formula, symmetry, method, remark, minimum lattice thermal conductivity [W/(m K)]
Ag₂Rh₄InSb, R3̄m, ML-r2SCAN, "probably metallic, and in good metals electrons carry most of the heat", 0.81
Ti₈MoC₆N₃, P4̄m2, ML-r2SCAN, "probably metallic, and in good metals electrons carry most of the heat", 2.7
B₂CuIrO₆, P2₁/c, ML-r²SCAN+U, -, 1.6
Ca₃Mg₃Zn₈Sn₈Ir, P4̄m2, ML-r2SCAN, "probably metallic, and in good metals electrons carry most of the heat", 0.55
NbSe2S, P21/m, ML-r²SCAN+rVV10, "probably metallic, and in good metals electrons carry most of the heat", 0.61
BaAu4Pd6, P-6m2, ML-r2SCAN, "probably metallic, and in good metals electrons carry most of the heat", 0.57
Ti₂TaAu₂B₄, P2₁/m, ML-r2SCAN, "probably metallic, and in good metals electrons carry most of the heat", 1.3
Ba₂LaPbSe₅, Cmc2₁, ML-r²SCAN+rVV10, "probably metallic, and in good metals electrons carry most of the heat", 0.38
C₈H₁₂P₆ZnO₆, P2₁/c, ML-r²SCAN+rVV10, -, 0.9
silver tetrafluoroaurate (AgAuF₄), P2₁/c, ML-r2SCAN, -, 0.48
FrCuF₃, I4/mcm, ML-r2SCAN, -, 0.62
Ti2CN, R-3m, ML-r2SCAN, "probably metallic, and in good metals electrons carry most of the heat", 2.8
ZrLiAuGe2, I-4m2, ML-r2SCAN, "probably metallic, and in good metals electrons carry most of the heat", 0.69
HgZnI4, I-4, ML-r2SCAN, -, 0.20
Ca₄₂Y₄In₃Ni₇Te₂₂, P6̄2m, ML-r²SCAN+rVV10, "probably metallic, and in good metals electrons carry most of the heat", 0.53
TiGeO3, Pmm2, ML-r²SCAN+rVV10, -, 1.0